# Machine-learning estimates for known or invented materials

Task: estimate the ML model of a dielectric-dependent hybrid + SOC result for the interface of KTaO3 with BaSnO3 on a (001) GdScO3 substrate (remark: this method failed a lab check).
Answer: barrier height for holes going from the first layer to the second layer 0.34 eV